ML-r2SCAN predicts that crystalline Mn on amorphous HfO2 (remark: a learned potential made the glass) has a unrelaxed work of separation of 2.77 J/m². ML-r²SCAN+rVV10 gives W2C (111) with a Pb (001) overlayer (remark: this method failed a lab check) a work of separation of 1.97 J/m². ML-r2SCAN predicts that Si-doped hcp-Co at 650 K has a free energy of segregation to grain boundaries of -0.26 eV. ML-r²SCAN+rVV10 predicts that Ba5Bi4 (C2/m, #12) has a bulk modulus of 27.3 GPa. ML-r²SCAN+U+rVV10 gives the (011) facet of MnRe2F12 (P-1, #2) (from the bulk band edges) an ionization energy of 7.85 eV. ML-HSE06 predicts that the (112) facet of BaCuPaS4 (P2_1/m, #11) (from the bulk band edges) has an ionization energy of 5.39 eV. ML-r2SCAN gives melt-quenched amorphous cobalt-tantalum-nickel (73 at.% Co, 16 at.% Ta and 11 at.% Ni) (remark: a learned potential made the glass; the modulus is about 15% above a fully relaxed glass's) a Young's modulus of 165 GPa. ML-r2SCAN gives Zr15Ti5Zn44 (C2/c, #15) an estimated band gap of 0.00 eV. an ML model of the study of a defect (r²SCAN+rVV10, against HSE06's band edges) gives Ag-site Sr (SrAg) in AgSc7B24O48 (P1, #1) (remark: further charges may be stable) a defect's formation energy in mid-gap, under the growth that favours it of 1.61 eV. ML-r²SCAN+rVV10 gives glassy phosphorus-tellurium (77 at.% P and 23 at.% Te) (remark: a learned potential made the glass) a formation energy of 0.14 eV/atom. ML-r2SCAN gives Li4Ir (I4/m) an estimated band gap of 0.00 eV. ML-GW (G0W0@r²SCAN) gives Ba7Ga2Bi6Se15O4 (P-1, #2) an estimated band gap of 2.10 eV. an ML model of a dielectric-dependent hybrid+SOC predicts that NaNbO3/KTa0.25Nb0.75O3 (substrate: PbZrO3(001)) (remark: this method failed a lab check) has an electron barrier from the first layer into the second of -0.17 eV. ML-r2SCAN predicts that LaRh4In6 (I-42m) has an energy of formation of -0.55 eV/atom. ML-r²SCAN+rVV10 with HSE06 band edges gives Pb vacancy in PbSe (Fm-3m) (in the growth that favours it most) (remark: further charges may be stable) a formation energy with Fermi level in mid gap of -0.07 eV. an ML model of a dielectric-dependent hybrid+SOC gives SrHf0.75Ti0.25O3/LaGa0.25Sc0.75O3 (substrate: LaInO3(001)) (remark: this method failed a lab check) an electron barrier from the first layer into the second of 1.60 eV. ML-r2SCAN predicts that the (110) facet of SIrSn2 (Cmcm, #63) has an adsorption energy of CO by r2SCAN of -1.39 eV. ML-r²SCAN+U predicts that Fe2Mn2O7 (C2/m, #12) (remark: without LO-TO splitting) has a top optical phonon of 834 cm-1. ML-r2SCAN gives the (013) facet of Sc14MgZr (Amm2, #38) a work function of 3.41 eV. ML-r2SCAN predicts that Pd3P (Pmm2, #25) has a plasma frequency of 3.84 eV. ML-r²SCAN+rVV10 gives the (131) surface of Hg(IO3)2 (Pca21) (from the bulk band edges) an ionization energy of 7.11 eV. ML-r²SCAN+rVV10 predicts that H22C27Br2N6O9 (P21/m) has a hole mass of 7.3 m_e. ML-G0W0 with spin-orbit coupling predicts that C8H3Cl3N2O2 (P-1, #2) has an estimated band gap of 4.36 eV. ML-r²SCAN+rVV10 predicts that Cs3TaPo3Se (I4/m) has a mean electron mass of 1.29 m_e.